Rough figures, taken from calculations and perturbed at random

crystal, space group, system, functional, remark, (-2/-3) thermodynamic transition level above the valence band edge [eV]
wurtzite GaN, P63mc, Cd on Ga's site next to a vacancy of Ga, approximate hybrid DFT (HSE06), Cd_Ga–v_Ga can rearrange into a lower defect, 2.59